Surrogate-model predictions

With ML-estimated r2SCAN+rVV10, we obtain for a P4_2/mnm ruthenium dioxide (101)/Fd-3m ZrW2(110) stack a work of interfacial separation of 5.04 J/m^2. With ML-estimated r2SCAN+rVV10, we obtain for a R-3m cadmium chloride (0001)/P4_12_12 tellurium dioxide (110) stack a work of interfacial separation of 0.2 J/m^2. With ML-estimated r2SCAN+rVV10, we obtain for a Pnma strontium zirconate (001)/P4/nmm lanthanum fluorosulfide (101) stack a work of interfacial separation of 1.17 J/m^2. Calculations on an I4/mcm diiron boride (101)/Pm-3m cesium lead bromide (110) stack with ML-estimated r2SCAN+rVV10 (remark: this method failed a lab check: work of separation) yield a work of interfacial separation of 0.65 J/m^2. With ML-estimated r2SCAN+rVV10, we obtain for B-ended molybdenum diboride (0001) covered by magnesium(0001) (remark: this method has passed no lab check, and failed one on pairs that react) a work of separation (WoS) of 2.89 J/m^2. With ML-estimated r2SCAN+rVV10, we obtain for a Pm-3m scandium trialuminide (100)/I4/mmm Sr3Ti2O7(001) stack (remark: this method failed a lab check: work of separation) a work of interfacial separation of 1.92 J/m^2. Calculations on a P6_3/mmc Nb2AlC(0001)/P-62m palladium silicide (10-10) stack with ML-estimated r2SCAN+rVV10 yield a work of interfacial separation of 4.43 J/m^2. Calculations on a P6_3/mmc ruthenium(10-11)/P-3m1 palladium ditelluride (0001) stack with ML-estimated r2SCAN+rVV10 yield a work of interfacial separation of 2.45 J/m^2. Calculations on a P4/mmm CoPt(101)/Pnnm ruthenium diarsenide (010) stack with ML-estimated r2SCAN+rVV10 (remark: this method failed a lab check: work of separation) yield a work of interfacial separation of 2.55 J/m^2. Calculations on an I4_1md niobium arsenide (101)/Pnma cobalt monoboride (001) stack with ML-estimated r2SCAN+rVV10 yield a work of interfacial separation of 3.37 J/m^2. With ML-estimated r2SCAN+rVV10, we obtain for a Fd-3m bismuth stannate (110)/F-43m indium arsenide (110) stack a work of interfacial separation of 0.6 J/m^2. With ML-estimated r2SCAN+rVV10, we obtain for an I4_1/amd gadolinium vanadate (100)/P-3m1 thulium oxysulfide (0001) stack a work of interfacial separation of 1.17 J/m^2. With ML-estimated r2SCAN+rVV10, we obtain for an Imma BaAg2(011)/Im-3m tungsten(110) stack a work of interfacial separation of 2.09 J/m^2. With ML-estimated r2SCAN+rVV10, we obtain for a C2/m cobalt monogermanide (001)/P6_3/mmc SrIn2P2(0001) stack (remark: this method failed a lab check: work of separation) a work of interfacial separation of 2.82 J/m^2. With ML-estimated r2SCAN+rVV10, we obtain for P4/mmm TiAl(101) on F-43m YPtSb(100) (remark: this method failed a lab check: work of separation) a work of interfacial separation of 2.11 J/m^2. With ML-estimated r2SCAN+rVV10, we obtain for a P6/mmm magnesium diboride (10-11)/Fm-3m rubidium hydride (100) stack (remark: this method failed a lab check: work of separation) a work of interfacial separation of 0.46 J/m^2. Calculations on a P-31m strontium metaantimonate (11-20)/Pnma yttrium orthoaluminate (110) stack with ML-estimated r2SCAN+rVV10 yield a work of interfacial separation of 2.4 J/m^2. Calculations on a Fm-3m cesium hexafluorogermanate (111)/Pa-3 SrN2O6(111) stack with ML-estimated r2SCAN+rVV10 yield a work of interfacial separation of 0.18 J/m^2. With ML-estimated r2SCAN+rVV10, we obtain for an I4_1/amd tin(101)/Fm-3m lanthanum dihydride (111) stack a work of interfacial separation of 1.45 J/m^2. Calculations on a Fd-3m LaMg2(110)/Imma BaAg2(112) stack with ML-estimated r2SCAN+rVV10 yield a work of interfacial separation of 1.47 J/m^2. Calculations on an Im-3m molybdenum(100)/I4_1/amd Zr9S2(001) stack with ML-estimated r2SCAN+rVV10 yield a work of interfacial separation of 4.96 J/m^2. Calculations on a Fd-3m LuRh2(110)/Fm-3m aluminum(111) stack with ML-estimated r2SCAN+rVV10 yield a work of interfacial separation of 3.91 J/m^2. With ML-estimated r2SCAN+rVV10, we obtain for a Fm-3m calcium(100)/Pm-3m strontium manganite (100) stack (remark: this method failed a lab check: work of separation) a work of interfacial separation of 3.86 J/m^2. Calculations on P-3m1 PtSe2(0001) on P6/mmm YGa2(0001) with ML-estimated r2SCAN+rVV10 yield a work of interfacial separation of 2.12 J/m^2.